crystal	functional	grain boundary segregation free energy [eV]
aluminum containing dissolved boron at 500 kelvin	ML-DFT (r2SCAN)	-0.8
copper containing dissolved tellurium at 900 kelvin	ML-DFT (r2SCAN)	-0.9
Y in Ti at 900 K	ML-DFT (r2SCAN)	-0.2
palladium containing dissolved cobalt at 900 kelvin	ML-DFT (r2SCAN)	-0.2
silver containing dissolved lanthanum at 700 kelvin	ML-DFT (r2SCAN)	-0.9
N in an hcp Co matrix (T = 500 K)	ML-DFT (r2SCAN)	-0.5
Sb in Ta at 600 K	ML-DFT (r2SCAN)	-0.7
Zn in Ru at 850 K	ML-DFT (r2SCAN)	-0.5
aluminum containing dissolved tantalum at 550 kelvin	ML-DFT (r2SCAN)	-0.3
silver containing dissolved antimony at 650 kelvin	ML-DFT (r2SCAN)	-0.2
rhodium containing dissolved hydrogen at 800 kelvin	ML-DFT (r2SCAN)	-0.4
copper containing dissolved germanium at 400 kelvin	ML-DFT (r2SCAN)	-0.4
aluminum containing dissolved rhenium at 750 kelvin	ML-DFT (r2SCAN)	-0.3
Y in Ru at 600 K	ML-DFT (r2SCAN)	-1.1
Hg in Au at 400 K	ML-DFT (r2SCAN)	-0.3
iridium containing dissolved mercury at 650 kelvin	ML-DFT (r2SCAN)	-1.0
titanium containing dissolved oxygen at 800 kelvin	ML-DFT (r2SCAN)	-0.1
C in Co at 550 K	ML-DFT (r2SCAN)	-0.7
tantalum containing dissolved lithium at 400 kelvin	ML-DFT (r2SCAN)	-0.9
Ga in Ag at 800 K	ML-DFT (r2SCAN)	-0.2
Sr in an hcp Co matrix (T = 700 K)	ML-DFT (r2SCAN)	-1.9
ruthenium containing dissolved gold at 850 kelvin	ML-DFT (r2SCAN)	-0.7
aluminum containing dissolved hafnium at 550 kelvin	ML-DFT (r2SCAN)	-0.3